Estimates for ideal, clean interfaces

{"compound": "Hf₅Ge₃(10-10) on a RuAl(110) substrate", "method": "ML-r2SCAN+rVV10", "ideal work of separation (W_sep) [J m-2]": 4.24}
{"compound": "SrS(100) on a FeSe₂(101) substrate", "method": "ML-r2SCAN+rVV10", "ideal work of separation (W_sep) [J m-2]": 0.55}
{"compound": "hexagonal Co(0001) on an YCo₅(10-10) substrate", "method": "ML-r2SCAN+rVV10", "ideal work of separation (W_sep) [J m-2]": 3.65}
{"compound": "YZn(111) on a Ga₄GeO₈(20-1) substrate", "method": "ML-r2SCAN+rVV10", "remark": "this method failed a lab check: work of separation", "ideal work of separation (W_sep) [J m-2]": 1.42}
{"compound": "Fe(110)/Ni₂B(112) (CuAl2 type) interface", "method": "ML-r2SCAN+rVV10", "remark": "this method has passed no lab check, and failed one on pairs that react", "separation work [J m-2]": 4.68}
{"compound": "YZn(100) on a V₂AlC(0001) substrate", "method": "ML-r2SCAN+rVV10", "ideal work of separation (W_sep) [J m-2]": 3.76}
{"compound": "NbRh₃(100) on a KBr(110) substrate", "method": "ML-r2SCAN+rVV10", "remark": "this method failed a lab check: work of separation", "ideal work of separation (W_sep) [J m-2]": 0.77}
{"compound": "Be(0001) on a K₂PtS₂(011) substrate", "method": "ML-r2SCAN+rVV10", "remark": "this method failed a lab check: work of separation", "ideal work of separation (W_sep) [J m-2]": 0.52}
{"compound": "Sn(110) on a BaF₂(110) substrate", "method": "ML-r2SCAN+rVV10", "remark": "this method failed a lab check: work of separation", "ideal work of separation (W_sep) [J m-2]": 0.29}
{"compound": "Rh(110) on a Zn₂V₂O₇(110) substrate", "method": "ML-r2SCAN+rVV10", "remark": "this method failed a lab check: work of separation", "ideal work of separation (W_sep) [J m-2]": 1.53}
{"compound": "Fm-3m ZrC(100) on Fd-3m ZrMo2(100)", "method": "ML-r2SCAN+rVV10", "ideal work of separation (W_sep) [J m-2]": 3.44}
{"compound": "rhombohedral InSe(0001) on a BiCuS₂(100) substrate", "method": "ML-r2SCAN+rVV10", "ideal work of separation (W_sep) [J m-2]": 0.3}
{"compound": "tetragonal YSi₂(001) on a Tb(10-10) substrate", "method": "ML-r2SCAN+rVV10", "ideal work of separation (W_sep) [J m-2]": 2.75}
{"compound": "VTc(111) on a SiO₂(110) (I-42d) substrate", "method": "ML-r2SCAN+rVV10", "remark": "this method failed a lab check: work of separation", "ideal work of separation (W_sep) [J m-2]": 2.51}
{"compound": "TiH₂(101) on an YSe(100) substrate", "method": "ML-r2SCAN+rVV10", "ideal work of separation (W_sep) [J m-2]": 0.95}
{"compound": "P4/mbm YB4(001) on Pm-3m TmIn3(100)", "method": "ML-r2SCAN+rVV10", "ideal work of separation (W_sep) [J m-2]": 2.76}